Surrogate-model predictions

{"formula": "Fm-3m CoSi2(110) on P42/mnm CoGa3(100)", "xc": "surrogate r²SCAN+rVV10", "work of separation [J/m²]": 2.6}
{"formula": "CaAgP(10-10) with an Ir4Si5(001) overlayer", "xc": "surrogate r²SCAN+rVV10", "remark": "this method failed a lab check: work of separation", "work of separation [J/m²]": 2.2}
{"formula": "SrZnF4(112) with an YCuS2(001) overlayer", "xc": "surrogate r²SCAN+rVV10", "work of separation [J/m²]": 0.6}
{"formula": "R-3m PtCoO2(0001) on I4/mcm Ba3SiO5(112)", "xc": "surrogate r²SCAN+rVV10", "remark": "this method failed a lab check: work of separation", "work of separation [J/m²]": 1.2}
{"formula": "PbTi3O7(001) with a TaSi2(10-10) overlayer", "xc": "surrogate r²SCAN+rVV10", "remark": "this method failed a lab check: work of separation", "work of separation [J/m²]": 2.1}
{"formula": "In(110) with a Ti2InN(0001) overlayer", "xc": "surrogate r²SCAN+rVV10", "work of separation [J/m²]": 3.1}
{"formula": "polar orthorhombic hafnia-type HfO2(110) covered by Cr(110)", "xc": "surrogate r²SCAN+rVV10", "remark": "this method failed a lab check: a work of adhesion's change between two substrates", "work of separation [J/m²]": 2.3}
{"formula": "BaHCl(001) with a TiSi(210) overlayer", "xc": "surrogate r²SCAN+rVV10", "remark": "this method failed a lab check: work of separation", "work of separation [J/m²]": 0.5}
{"formula": "P-3m1 SnS2(0001) on Fm-3m CeO2(111)", "xc": "surrogate r²SCAN+rVV10", "work of separation [J/m²]": 0.6}
{"formula": "ZrTe5(010) with an Ir(111) overlayer", "xc": "surrogate r²SCAN+rVV10", "work of separation [J/m²]": 1.2}
{"formula": "WSi2(110) covered by Os(0001)", "xc": "surrogate r²SCAN+rVV10", "remark": "this method has passed no lab check, and failed one on pairs that react", "work of separation [J/m²]": 4.9}
{"formula": "Fm-3m Rh(100) on P-1 HfZrO4(110) [baddeleyite (110)]", "xc": "surrogate r²SCAN+rVV10", "remark": "this method failed a lab check: work of separation", "work of separation [J/m²]": 1.8}